ML estimates for real and hypothetical materials:

With an ML model of a dielectric-dependent hybrid+SOC, we obtain for K0.5Ag0.5NbO3/Ba0.5Sr0.5TiO3 on La0.5Y0.5ScO3(001) (remark: this method failed a lab check) an electron barrier from the first layer into the second of 0.45 eV.
With ML-DFT-HSE06, we obtain for FrZnCrFeCl₇ in C222, orthorhombic a predicted band gap of 2.99 eV.